Machine-learning estimates, not calculations

We ran surrogate r2SCAN+rVV10 on a cubic PdCu<sub>3</sub>(100)/orthorhombic Pt<sub>2</sub>Ge<sub>3</sub>(100) junction and found that its work of separation is 2.9 J/m². When a hexagonal Ti<sub>3</sub>Se<sub>4</sub>(10-10)/cubic Gd<sub>3</sub>Ga<sub>5</sub>O<sub>12</sub>(110) junction is calculated with surrogate r2SCAN+rVV10 (remark: this method failed a lab check: work of separation), the work of separation is 2 J/m². When a cubic Xe(110)/cubic GaAs(100) junction is calculated with surrogate r2SCAN+rVV10, the work of separation is 0.2 J/m². We ran surrogate r2SCAN+rVV10 on an A15 Nb<sub>3</sub>Au(111)/cubic Na<sub>2</sub>Se(111) junction (remark: this method failed a lab check: work of separation) and found that its work of separation is 1 J/m². When a tetragonal PdHg(110)/tetragonal Sn(100) junction is calculated with surrogate r2SCAN+rVV10, the work of separation is 1.6 J/m². We ran surrogate r2SCAN+rVV10 on P42/mnm MoO2(100) on Pnma Sr2Si(001) (remark: this method failed a lab check: work of separation) and found that its work of separation is 2 J/m². When a hexagonal ZnS(10-10) [4H polytype]/cubic Xe(111) junction is calculated with surrogate r2SCAN+rVV10, the work of separation is 0.2 J/m². We ran surrogate r2SCAN+rVV10 on Pm-3m Sc3InN(110) on P63/mcm Zr5Si3(10-10) and found that its work of separation is 2.8 J/m². We ran surrogate r2SCAN+rVV10 on I41/a BaWO4(001) on F-43m GaP(100) and found that its work of separation is 0.8 J/m². We ran surrogate r2SCAN+rVV10 on a cubic PtSn<sub>2</sub>(111)/rhombohedral RbLuS<sub>2</sub>(10-14) junction (remark: this method failed a lab check: work of separation) and found that its work of separation is 0.5 J/m². We ran surrogate r2SCAN+rVV10 on a fluorite-type PtIn<sub>2</sub>(111)/CrB-type TaB(111) junction and found that its work of separation is 2.4 J/m². When a cubic ZrO<sub>2</sub>(111)/α-GaGeTe(0001) junction is calculated with surrogate r2SCAN+rVV10, the work of separation is 0.3 J/m².